Estimates, from a fitted model

For each compound: ML-estimated band gap energy [electron volts]; ML-estimated bulk modulus [GPa]; ML-estimated enthalpy of formation [eV/atom]; ML-estimated melting temperature T_m [K]; ML-estimated high-frequency dielectric constant
LaMn₀.₉Co₀.₁PO 0.83, 87, -2.17, 1730, 8.5
RbNb₀.₉₄Ru₀.₀₆O₃ 2.68, 80, -2.66, 1398, 4.04
La₉Al₃Ni₂Se₂₀ 1.50, 52, -1.78, 1590, 6.6
GaZr₄Se₈ 0.62, 62, -1.42, 1617, 9.6
KSrPSe₄ 2.76, 20.9, -1.16, 1022, 4.71
I4̄2m Rb₂Sn₀.₂₅Hf₀.₇₅HgTe₄ 1.09, 17.4, -0.82, 1010, 7.0
Cu0.35Fe2.65O4 1.55, 187, -1.61, 1568, 6.6
B(ClO₃)₃ 7.05, 14.4, -0.35, 345, 2.66
Mg₄CdGa₂Te₈ 1.90, 34.8, -0.75, 1128, 6.6
CsYHgTe₀.₇₅Se₂.₂₅ 2.21, 27.5, -1.33, 1248, 6.2
VS₅ 1.17, 17.2, -0.48, 683, 6.3
RbZn₂B₃Se₇ 2.80, 23.5, -0.58, 937, 5.0
Sn0.04Ca0.96S 4.09, 64, -2.40, 2475, 4.66
Al₀.₄₄Sb₁.₅₆Te₀.₁₅ 0.67, 38.4, -0.17, 903, 16.8
MnAu₀.₁₅Te₀.₈₅ 1.56, 36.8, -0.41, 1266, 9.0
Yb4Pb2O9F2 3.24, 137, -2.90, 1979, 4.30